Machine-learning estimates, not calculations

Fm-3m Pt(110) on P3121 GaPO4(10-12) by estimated r2SCAN+rVV10 (remark: this method failed a lab check: work of separation) → work of separation 1.47 J/m²
Ag(111) on cubic GaN(110) by estimated r2SCAN+rVV10 (remark: this method failed a lab check: work of separation) → work of separation 1.27 J/m²
V3Si(100) on TiRe(100) by estimated r2SCAN+rVV10 → work of separation 5.61 J/m²
tetragonal YSi2(103) on AuZn(100) by estimated r2SCAN+rVV10 → work of separation 1.98 J/m²
Fm-3m Ir(110) on I4/mmm NbGa3(001) by estimated r2SCAN+rVV10 → work of separation 4.86 J/m²
YP(100) on SiC(110) [F-43m] by estimated r2SCAN+rVV10 (remark: this method failed a lab check: work of separation) → work of separation 1.24 J/m²
P6222 NbGe2(10-10) on P42/mnm Ti2N(110) by estimated r2SCAN+rVV10 → work of separation 3.99 J/m²
Pt(111)/YF3(001) interface by estimated r2SCAN+rVV10 (remark: this method failed a lab check: a work of adhesion's change between two substrates) → work of separation 0.64 J/m²
RuAl(110) on Mo2C(101) by estimated r2SCAN+rVV10 → work of separation 4.32 J/m²
Ba2Nb5O9(001) on KErTe2(10-14) by estimated r2SCAN+rVV10 (remark: this method failed a lab check: work of separation) → work of separation 0.93 J/m²
PrCd(110) on Ti2GaN(10-10) by estimated r2SCAN+rVV10 → work of separation 1.7 J/m²
Bi(01-15) on Y2BiO2(103) by estimated r2SCAN+rVV10 → work of separation 0.65 J/m²
Im-3m K(110) on Pa-3 PdAs2(110) by estimated r2SCAN+rVV10 → work of separation 1.22 J/m²
Al3Sc(111) on BaO(001) (rock salt structure) by estimated r2SCAN+rVV10 (remark: this method failed a lab check: a work of adhesion's change between two substrates) → work of separation 0.82 J/m²
AgAlS2(101) on Cu2MgSiSe4(010) by estimated r2SCAN+rVV10 → work of separation 0.36 J/m²
PdF4(100) on ZnF2(101) by estimated r2SCAN+rVV10 → work of separation 1.03 J/m²
Fm-3m ZrC(100) on C2/m Hf2Te(001) by estimated r2SCAN+rVV10 → work of separation 1.31 J/m²
Ti3Al(0001) on cubic C(111) by estimated r2SCAN+rVV10 (remark: this method failed a lab check: work of separation) → work of separation 6.09 J/m²
PdHg(101) on NbB2(10-11) by estimated r2SCAN+rVV10 → work of separation 2.17 J/m²
RhTe(10-10) on MgTe2(110) by estimated r2SCAN+rVV10 (remark: this method failed a lab check: work of separation) → work of separation 0.79 J/m²
Nb(100) on Y2C3(110) by estimated r2SCAN+rVV10 → work of separation 3.25 J/m²
P63/mmc CaIn2P2(0001) on P63mc CuI(10-10) by estimated r2SCAN+rVV10 → work of separation 0.81 J/m²
YGe3(001) on LiBr(110) by estimated r2SCAN+rVV10 (remark: this method failed a lab check: work of separation) → work of separation 0.5 J/m²
I4/mmm Ba2PbO4(001) on I-42d MgSiAs2(001) by estimated r2SCAN+rVV10 → work of separation 1.31 J/m²
F-43m GaSb(100) on Fm-3m PbF2(110) by estimated r2SCAN+rVV10 → work of separation 0.63 J/m²
Fd-3m Ge(100) on Fm-3m NaCl(110) by estimated r2SCAN+rVV10 → work of separation 0.42 J/m²
P6/mmm ThNi2(10-10) on Cmcm Sr2Ta2O7(010) by estimated r2SCAN+rVV10 (remark: this method failed a lab check: work of separation) → work of separation 1.6 J/m²
ZrRu(100) on Zr2InN(0001) by estimated r2SCAN+rVV10 → work of separation 4.89 J/m²
Nb2Se3(10-1) on Pt(110) by estimated r2SCAN+rVV10 → work of separation 1.91 J/m²
FeCo(110) on MgAg(110) by estimated r2SCAN+rVV10 → work of separation 3.1 J/m²
Ti(0001) on Ir3Si(110) by estimated r2SCAN+rVV10 → work of separation 7.03 J/m²
AgAlS2(101) on AlGaAs2(001) [zincblende (100)] by estimated r2SCAN+rVV10 → work of separation 0.92 J/m²